# ML estimates for known or invented materials (not first-principles results)

Fe8Mn4Ti3Zr3 [Cmmm] by ML-r²SCAN → bulk modulus B0 120 GPa
Ni3Nb3PO5 [P-42m] by ML-r²SCAN → bulk modulus B0 189 GPa
Ca12Te3IrO24 [R-3] by ML-r²SCAN+rVV10 → bulk modulus B0 114 GPa
Cu3Ca8BaGe6O24 [P2/c] by ML-r²SCAN+U → bulk modulus B0 102 GPa